Machine-learning estimates, not calculations

At the ML-r2SCAN+rVV10 level, P4/mmm CoPt(100) on Pnma TiB(210) shows a work of separation per unit area of 4.69 J m-2. According to ML-r2SCAN+rVV10, Pm-3m MgAu(110) on C2/m Sc2Si2O7(010) (remark: this method failed a lab check: work of separation) has a work of separation per unit area of 1.29 J m-2. At the ML-r2SCAN+rVV10 level, Sc(0001) on N-terminated Ta2N(0001) (remark: this method has passed no lab check, and failed one on pairs that react) shows an interface separation energy of 4.46 J m-2. At the ML-r2SCAN+rVV10 level, tetragonal Nb5Te4(100) on top of hexagonal PdTe(10-10) shows a work of separation per unit area of 0.82 J m-2.